Neural-network predictions for materials that may not exist (not calculations)

ML-r²SCAN+U predicts that Ba5Ge4Sb4O18 in C2/m has an estimated E_g^dir of 2.9 eV.
ML-r²SCAN gives intermetallic CaPt2In3 in Pn-3m a 700–1350 nm absorption cross section per volume of a sphere in water in the small-particle limit of 3.7 μm²/μm³.
ML-r²SCAN+rVV10 predicts that RhPtInSb (rhodium platinum indium antimonide) in Pmn21 has a lowest plasma frequency ω_p of 3.1 eV.
ML-r²SCAN predicts that Mg4PdK2 in R-3m has a bare intraband plasma frequency ħω_p of 4.6 eV.
ML-r²SCAN shifted to the HSE06 gap predicts that AlSiAs in P3m1 has an ordinary index n_o at 589 nm (E ⊥ c) of 3.4.
ML-r²SCAN gives a neutral Mn vacancy (VMn) in AsMn in Cmmm (in the manganese-rich limit) a Δμ_tot of -3.7 Bohr magnetons.
ML-r²SCAN predicts that TiFeCoSi (titanium iron cobalt silicide) in Fm-3m has a mean atomic volume of 11 Å^3/atom.
ML-r²SCAN + spin-orbit coupling gives AgLa2VO6 in C2/c a valence-band spin splitting Δ_v of 0.0 meV.
ML-r²SCAN+rVV10 gives ordered Rb0.8Cs0.2Br in I4/m a hole density-of-states effective mass of 8 m_0.
ML-r²SCAN predicts that Rh14ZnMg in P4/mmm has a reflectivity (650 nm) of 80 %.
ML-r²SCAN+U and HSE06 predicts that KPbCO3F in R3m has a sum of infrared (IR) band intensities of 4727 km/mol.
ML-r²SCAN+U predicts that Ni2AlTaO6 in R3 has a hole effective mass m_h* in the (001) plane of 5 m_0.
ML-r²SCAN predicts that Ba2Rh3InGe4 (barium rhodium indium germanide) in P-4m2 has a wavelength at the reflectance minimum of 475 nm.
ML-r²SCAN predicts that rhodium trifluoride (RhF3) in Pm-3m has an ε_0 − ε_∞ of 1.3.
ML-r²SCAN predicts that Gd2Rh2Hg in P4/mbm has a reflectivity (633 nm) of 56 %.
ML-r²SCAN shifted to the HSE06 gap gives MgSe2O5 in C2/c a refractive index in the long-wavelength limit of 1.9.
ML-r²SCAN gives Zr5PtMg4 in P4/mmm a K/μ of 2.5.
ML-r²SCAN gives HoAuGa2O4 (holmium gold gallium oxide) in P-6m2 (at T = 300 K) a coherences' conductivity κ_C as a percentage of total lattice thermal conductivity of 2.
ML-r²SCAN predicts that LaRh2SnGe (lanthanum rhodium tin germanide) in P4/nmm has a lowest plasmon energy of 14 eV.
ML-r²SCAN+rVV10 gives AgCuAl2Te4 (silver copper aluminum telluride) in I-42m an estimated E_g^dir of 0.9 eV.
ML-r²SCAN+rVV10 gives KLaSnSe4 (potassium lanthanum tin selenide) in P21 a transverse wave speed c_T of 1.7 km/s.
ML-rev-vdW-DF2 gives ScTe2S2 in R-3m a mass per unit volume of 4.5 g cm⁻³.
ML-r²SCAN gives Fe9Ge2As in P4/mmm a max. plasma freq. of 4.5 eV.
ML-r²SCAN+rVV10 predicts that GeP4Se8 in F-43m has a vibrational contribution to the free energy at 600 K of -167 meV atom⁻¹.